Machine-learning estimates, not calculations

crystal & method & remark & work of separation [J/m²] \\
\hline
F-43m ZnS(110) on I41/amd TiO2(112) & ML-predicted r2SCAN+rVV10 & - & 0.69 \\
P6$_{3}$/mmc Cr$_{2}$AlC (10$\bar{1}$0) on Pm$\bar{3}$m BaNbO$_{3}$ (110) & ML-predicted r2SCAN+rVV10 & - & 1.53 \\
Pbcn CaNb2O6(010) on C2/c LuNbO4(010) & ML-predicted r2SCAN+rVV10 & - & 1.87 \\
Pnnm InS (100) on Pnma CaSnO$_{3}$ (001) & ML-predicted r2SCAN+rVV10 & - & 0.71 \\
P63/mmc Tc(0001) on P63/mmc Cr2AlC(0001) & ML-predicted r2SCAN+rVV10 & - & 6.05 \\
Cmcm CsCuO (100) on Pca2$_{1}$ ZrO$_{2}$ (100) & ML-predicted r2SCAN+rVV10 & - & 1.07 \\
R32 Ni3Se2(01-12) on Fd-3m LiGa(110) & ML-predicted r2SCAN+rVV10 & - & 1.6 \\
I4/mcm CoSn$_{2}$ (110) on P6$_{3}$/mmc MgMoN$_{2}$ (10$\bar{1}$0) & ML-predicted r2SCAN+rVV10 & this method failed a lab check: work of separation & 1.5 \\
Fm-3m NbC(100) on Fm-3m MgO(100) & ML-predicted r2SCAN+rVV10 & this method failed a lab check: work of separation & 0.63 \\
Im$\bar{3}$m W (100) on C2/m Pt$_{3}$Si (10$\bar{1}$) & ML-predicted r2SCAN+rVV10 & - & 5.18 \\
Pm$\bar{3}$m LaSn$_{3}$ (100) on P6/mmm YB$_{2}$ (10$\bar{1}$0) & ML-predicted r2SCAN+rVV10 & - & 3.13 \\
Pm$\bar{3}$m Ni$_{3}$Ge (110) on R$\bar{3}$c RhF$_{3}$ (01$\bar{1}$2) & ML-predicted r2SCAN+rVV10 & this method failed a lab check: work of separation & 2.13 \\
P-6m2 TaN(11-20) on Fm-3m TbN(100) & ML-predicted r2SCAN+rVV10 & this method failed a lab check: work of separation & 2.79 \\
Pm$\bar{3}$m YbIn (111) on P3$_{1}$21 BeF$_{2}$ (10$\bar{1}$1) & ML-predicted r2SCAN+rVV10 & this method failed a lab check: work of separation & 1.01 \\
In(101) on PdCoO2(01−12) (delafossite structure) & ML-predicted r2SCAN+rVV10 & this method has passed no lab check, and failed one on pairs that react & 1.53 \\
I4$_{1}$/amd Zr$_{9}$S$_{2}$ (001) on Pm$\bar{3}$m TiTc (100) & ML-predicted r2SCAN+rVV10 & - & 5.5 \\
F$\bar{4}$3m HfPdSn (110) on Fm$\bar{3}$m SrCl$_{2}$ (110) & ML-predicted r2SCAN+rVV10 & - & 0.73 \\
Im$\bar{3}$m Ta (110) on P4$_{2}$/mnm MoO$_{2}$ (101) & ML-predicted r2SCAN+rVV10 & - & 4.06 \\
Fm$\bar{3}$m YH$_{2}$ (111) on Fd$\bar{3}$m LaRh$_{2}$ (111) & ML-predicted r2SCAN+rVV10 & - & 1.75 \\
Fddd TiGe$_{2}$ (010) on P6/mmm TaB$_{2}$ (10$\bar{1}$1) & ML-predicted r2SCAN+rVV10 & - & 2.26 \\
Pm$\bar{3}$n V$_{3}$Sn (100) on Pm$\bar{3}$m AuZn (100) & ML-predicted r2SCAN+rVV10 & - & 2.96 \\
Cmcm HfSi2(010) on R-3c InF3(10-14) & ML-predicted r2SCAN+rVV10 & this method failed a lab check: work of separation & 2.69 \\
Imma NiFe$_{2}$O$_{4}$ (100) [spinel (110)] on Fddd Ag$_{2}$SeO$_{4}$ (011) & ML-predicted r2SCAN+rVV10 & - & 1.32 \\
I4/mmm In (001) on R$\bar{3}$c Fe$_{2}$O$_{3}$ (01$\bar{1}$2) & ML-predicted r2SCAN+rVV10 & this method failed a lab check: work of separation & 0.91 \\
Pm$\bar{3}$m CoGa (111) on P4/nmm HfSiS (001) & ML-predicted r2SCAN+rVV10 & - & 1.82 \\
Pm-3m ThTe(110) on Pm-3m ScPt(110) & ML-predicted r2SCAN+rVV10 & - & 1.79 \\
R$\bar{3}$c Ni$_{3}$C (10$\bar{1}$4) on Fd$\bar{3}$m LiGa (100) & ML-predicted r2SCAN+rVV10 & - & 3.26 \\
P4/mcc NbTe$_{4}$ (110) on P$\bar{4}$2$_{1}$c Pd$_{4}$Se (110) & ML-predicted r2SCAN+rVV10 & - & 1.94 \\
Fm$\bar{3}$m LaS (100) on Fm$\bar{3}$m ThSe (100) & ML-predicted r2SCAN+rVV10 & - & 1.51 \\
Pm$\bar{3}$n V$_{3}$Ge (111) on P6$_{3}$/mmc MoSe$_{2}$ (0001) & ML-predicted r2SCAN+rVV10 & this method failed a lab check: work of separation & 1.44 \\
Pm-3m LaCd(111) on Pnma SrIn2O4(100) & ML-predicted r2SCAN+rVV10 & this method failed a lab check: work of separation & 3.14 \\
I4/mmm TiAl3(001) on Cmcm BaPd(111) & ML-predicted r2SCAN+rVV10 & - & 2.27 \\